Rough figures, taken from calculations and perturbed at random

According to approximate HSE06, a complex of a Mg atom occupying a Hf site and a H atom at an interstitial site in polar orthorhombic HfO2 (remark: the host may rearrange around Mg_Hf–H_i(+1)) has a E(+1/-1) − E_VBM of 1.23 eV.